Estimates for ideal, clean interfaces

1. YH₂ (111) [Fm3̄m]/Pd₃S (111) [Cmcm]: ML-r²SCAN+rVV10 work of separation 2.59 J/m²
2. CoGe₂ (110) [Cmce]/TaB₂ (0001) [P6/mmm]: ML-r²SCAN+rVV10 work of separation 4.49 J/m²
3. In (110) [I4/mmm]/LaS (100) [Fm3̄m]: ML-r²SCAN+rVV10 work of separation 1.12 J/m²
4. RuB₂ (110) [Pmmn]/MgPd (111) [Pm3̄m]: ML-r²SCAN+rVV10 work of separation 3.16 J/m²